A fitted model's guesses for materials that may not exist (not first-principles results).

Pd (001) coating on Co-terminated CoSi (111) (FeSi structure)
functional: ML-r2SCAN+rVV10
remark: this method failed a lab check
reversible work per unit area to separate the interface into two free surfaces: 4.01 J m-2

cubic YFeCo4 (#216)
functional: ML-DFT (r2SCAN)
shear modulus of elasticity: 37.5 GPa

V3Pd on amorphous SiO2
functional: ML-DFT (r2SCAN)
remark: a learned potential made the glass
work of separation W_sep without relaxation: 1.28 J m-2

crystalline Ta3HfN4 deposited on amorphous HfO2
functional: ML-DFT (r2SCAN)
remark: a learned potential made the glass; this method failed a lab check
metal gate effective work function: 4.45 eV